Estimates for ideal, clean interfaces

Calculations on TbNiSb (100) with a Ta (100) overlayer with ML-r²SCAN+rVV10 (remark: this method failed a lab check: work of separation) yield a work of separation of 3.25 J/m².
With ML-r²SCAN+rVV10, we obtain for DyNiSb (110) with a FeSi (110) overlayer a work of separation of 3.03 J/m².
With ML-r²SCAN+rVV10, we obtain for Cu₂ZnSnS₄ (100) with a ZnGeN₂ (010) overlayer a work of separation of 0.92 J/m².
With ML-r²SCAN+rVV10, we obtain for Fm-3m Th(100) on Pm-3m Pd3Sn(100) a work of separation of 3.89 J/m².